Surrogate-model predictions

{"compound": "rock-salt MgO", "system": "nearest-neighbor pair of interstitial sodium and substitutional niobium on the magnesium sublattice", "method": "estimated HSE06", "remark": "shallow levels aren't counted", "transition level above valence band (+4/+3) [eV]": 2.1}
{"compound": "anatase titanium dioxide", "system": "defect pair of a vanadium interstitial defect and substitutional Si on the O site", "method": "surrogate HSE06 hybrid DFT", "Eb (neutral pair from neutral constituents, positive means attraction) [eV]": 1.33}
{"compound": "cubic GaP", "system": "P vacancy paired with interstitial Ni at nearest-neighbour distance", "method": "ML-predicted HSE06", "remark": "shallow levels aren't counted", "(+1/0) level measured from the valence band maximum [eV]": 0.98}
{"compound": "wurtzite GaN", "space_group": "P63mc", "system": "Ti_Ga-F_i pair", "method": "ML-estimated HSE06", "binding energy (attraction positive) for Ti_Ga(+1) + F_i(-1) → Ti_Ga–F_i(0) [eV]": 0.97}
{"compound": "bulk 2H-MoS2", "system": "Sn_Mo-W_Mo pair", "method": "ML-estimated HSE06", "binding energy (positive if they attract) (Sn_Mo(0) + W_Mo(0) → Sn_Mo–W_Mo(0)) [eV]": -0.16}
{"compound": "ZnS", "system": "Zn-site W with an adjacent Zn vacancy with charge 0, zinc-blende", "method": "estimated r2SCAN", "activation energy for migration [eV]": 1.93}
{"compound": "fluorite CaF2", "system": "Zr replacing a Ca atom beside a Na_Ca substitution", "method": "surrogate HSE06", "remark": "shallow levels aren't counted", "+2/+1 ionization level above the VBM [eV]": 0.57}
{"compound": "silicon", "system": "Au_Si substitution beside an Au_Si substitution", "method": "estimated HSE06", "remark": "shallow levels aren't counted", "distance of the +1/0 level below the conduction band [eV]": 1.07}